ML estimates for possibly hypothetical materials (not calculations).

[ML-r2SCAN+rVV10] Hg3Se2S (space group No. 5), (100) slab, from the bulk band edges: VBM depth below vacuum = 5.81 eV
[ML-hybrid DFT (HSE06)] AgV2Ti3Na3F18 (space group No. 40), (010) slab, from the bulk band edges: VBM depth below vacuum = 4.77 eV
[ML-DFT (r2SCAN)] C2HCsN8 (space group No. 7), (010) slab, from the bulk band edges: VBM depth below vacuum = 5.90 eV
[ML-hybrid DFT (HSE06)] Al4CdAs4S (space group No. 1), (13-1) slab, from the bulk band edges: VBM depth below vacuum = 5.87 eV
[ML-hybrid DFT (HSE06)] Mg3Mo2O11Se (space group No. 2), (010) slab, from the bulk band edges: VBM depth below vacuum = 7.96 eV
[ML-r2SCAN+rVV10] Zn2MgTe3 (space group No. 9), (010) slab, from the bulk band edges: VBM depth below vacuum = 5.62 eV
[ML-hybrid DFT (HSE06)] ordered Mg0.5Zn0.5Te (space group No. 31), (100) slab, from the bulk band edges: VBM depth below vacuum = 5.98 eV
[ML-hybrid DFT (HSE06)] Bi2Nb2Sr3O11 (space group No. 70), (011) slab, from the bulk band edges: VBM depth below vacuum = 5.14 eV
[ML-hybrid DFT (HSE06)] RbTeO2F (space group No. 11), (001) slab, from the bulk band edges: VBM depth below vacuum = 6.32 eV
[ML-DFT (r2SCAN)] Li2Si2O5 (space group No. 57), (100) slab, from the bulk band edges: VBM depth below vacuum = 6.78 eV
[ML-hybrid DFT (HSE06)] ScBi2Se4Cl (space group No. 12), (021) slab, from the bulk band edges: VBM depth below vacuum = 6.25 eV
[ML-hybrid DFT (HSE06)] SiIrSbO6 (space group P312), (0001) surface, from the bulk band edges: VBM depth below vacuum = 6.45 eV
[ML-hybrid DFT (HSE06)] Cu2MgHf2Se6 (space group No. 2), (001) slab, from the bulk band edges: VBM depth below vacuum = 5.58 eV
[ML-hybrid DFT (HSE06)] Zn3Ag2O4 (space group No. 166), (0001) slab, from the bulk band edges: VBM depth below vacuum = 4.91 eV
[ML-DFT (r2SCAN)] IrSbSe (space group No. 198), (110) slab, from the bulk band edges: VBM depth below vacuum = 5.39 eV
[ML-DFT (r2SCAN)] Y2SrO4 (space group No. 227), (110) slab, from the bulk band edges: VBM depth below vacuum = 4.50 eV
[ML-hybrid DFT (HSE06)] In2Cs3Br9 (space group No. 194), (0001) slab, from the bulk band edges: VBM depth below vacuum = 6.98 eV
[ML-DFT (r2SCAN)] Al3AuC3 (space group No. 194), (10-11) slab, from the bulk band edges: VBM depth below vacuum = 4.77 eV
[ML-DFT (r2SCAN)] Bi4Ba4Se11 (space group No. 58), (101) slab, from the bulk band edges: VBM depth below vacuum = 4.88 eV
[ML-hybrid DFT (HSE06)] GaAgO2 (space group No. 194), (10-10) slab, from the bulk band edges: VBM depth below vacuum = 6.51 eV
[ML-hybrid DFT (HSE06)] Mo2Ba3O8 (space group No. 5), (001) slab, from the bulk band edges: VBM depth below vacuum = 2.47 eV
[ML-DFT (r2SCAN)] LaYbO3 (space group No. 99), (110) slab, from the bulk band edges: VBM depth below vacuum = 4.58 eV
[ML-r2SCAN+rVV10] Li2GeAs2 (space group No. 72), (010) slab, from the bulk band edges: VBM depth below vacuum = 4.24 eV
[ML-DFT (r2SCAN)] WAl2O6 (space group No. 162), (10-12) slab, from the bulk band edges: VBM depth below vacuum = 8.20 eV